Estimated by a model fitted to DFT

We ran ML-r2SCAN+rVV10 on TiSe2(0001) (P-3m1) on a Zr5Te4(110) (I4/m) substrate and found that its work of separation is 0.78 J/m^2.

When Pb(001) on NaTaO3(120) (orthorhombic perovskite structure) is calculated with ML-r2SCAN+rVV10 (remark: this method failed a lab check: a work of adhesion's change between two substrates), the work of separation is 0.36 J/m^2.